orthorhombic KTlCuCl3 (potassium thallium copper chloride) (space group No. 63)
functional: ML-r²SCAN+rVV10 shifted to the HSE06 gap
Abbe value: 19.8

tetragonal Sc3NbCr4 intermetallic (space group No. 139)
functional: ML-r²SCAN
DOS(EF): 0.79 per eV per atom

LaY2Ni2Ge2 (space group Pmm2)
functional: ML-r²SCAN
DOS(EF): 0.66 per eV per atom

monoclinic Cs2AgRh3F12 (cesium silver rhodium fluoride) (space group No. 14)
functional: ML-r²SCAN shifted to the HSE06 gap
zero-frequency electronic refractive index: 1.75

orthorhombic RbYCoO3 (rubidium yttrium cobalt oxide) (space group No. 63)
functional: ML-HSE06
predicted lowest direct bandgap: 3.48 eV

orthorhombic Cr2ZrGeS6 (space group No. 43)
functional: ML-r²SCAN+rVV10
theoretical density: 3.95 g/cm3

orthorhombic Ce2CdRh2Au intermetallic (space group No. 65)
functional: ML-r²SCAN
plasmonic quality factor −ε1/ε2 at 633 nm: 0.04

Ba2Ti3O8 (space group P-1), at 300 K
functional: ML-r²SCAN+U
τ_median of heat-conducting phonons: 6.1 ps